Estimates, from a fitted model

# ML-estimated refractive index n; ML-estimated bandgap [eV]; ML-estimated thermal conductivity k [W m⁻¹ K⁻¹]
Fe5Lu3O12 is 2.2 1.9 5.8
Li2Si3SeO10 is 1.6 6.0 2.9
HfBr4 is 1.9 4.0 0.9
LiInS0.2Se1.8 (#33) is 2.3 2.7 2.8
PtAlSiO5H is 1.9 3.5 5.8
NaFeSe2 (I-42d) is 2.9 0.9 3.1
NH4Hg0.98Cd0.02Cl3 is 1.8 3.8 0.67
In6PbSe10 is 3.0 1.6 0.76
Sb2TeO4 is 2.3 2.7 1.8
K0.9Na0.1FeS2O8 is 1.7 2.6 3.3
MnRb4NF3 is 1.6 2.6 0.80
CrNa2O6H4 is 1.7 2.9 1.9
K3BC6O6 is 1.6 3.7 1.8
Fe2Cd3H12O12 is 1.8 3.0 2.4
N1.3C0.7 is 1.9 4.8 43
AsF3 (#40) is 1.5 6.2 1.2
Be0.8Zn0.2Se is 2.4 3.9 16
Y5BaKO9 is 1.9 5.2 1.8
PbZnSr3O6 is 2.0 2.6 1.3
Na2BHN2 is 1.7 3.7 3.1
Ti6Ca9Ba3P2N14 is 2.8 1.5 2.3
Sn0.8Mn0.2O2 is 2.2 3.0 16
LiSAlSe is 2.1 4.3 5.3
GeSc12O20 is 2.0 5.9 6.6
Cs3Sb0.5Bi1.5Cl9 is 1.9 2.9 0.30
Zn2Na4H2S3O14 is 1.6 6.5 1.4
Ag1.6Cs0.4MoO4 is 2.0 3.3 0.74
YbS2F11 is 1.4 4.3 1.3
Cd2MgSe3 is 2.3 2.5 3.0
Y2DyK2Rb4Cl15 is 1.6 6.4 0.72
Cd5SiO7 is 2.1 2.9 3.4
GdH5S2O8 is 1.6 6.6 1.9